Calculated results with some random noise added

formula	space group	system	functional	remark	result
monoclinic ZrO2	-	La_Zr substitutional defect as a nearest neighbour of a single Ta atom replacing Zr	approximate HSE06	-	binding energy of the complex formed via La_Zr(-1) + Ta_Zr(+1) → La_Zr–Ta_Zr(0) 0.24 eV
zinc-blende InP	F-43m	O on P's site next to a vacancy of In	approximate HSE06	O_P–v_In(+4) can rearrange into a lower defect; the host may rearrange around O_P–v_In(+4); O_P–v_In(+2) can rearrange into a lower defect; O_P–v_In can rearrange into a lower defect; the host may rearrange around O_P–v_In(+2); at or just beyond a band edge in HSE06	+4/+2 level, VBM-referenced 0.1 eV
β-Ga2O3	-	Be_Ga substitutional defect next to Zn on the Ga sublattice	approximate HSE06	-	-1/-2 thermodynamic level (from VBM) 1.76 eV
polar orthorhombic HfO2	-	O vacancy paired with the O vacancy	approximate HSE06	-	energy lowering upon pairing, v_O(0) + v_O(+1) → v_O–v_O(+1) -0.03 eV